# Estimates from a network trained on simulations for known or invented materials (not first-principles results)

Crystal & Symmetry & Theory & Estimated band gap [eV] \\
\hline
Cs4NaU3O12 & Im-3m & ML-DFT-HSE06 & 3.41 \\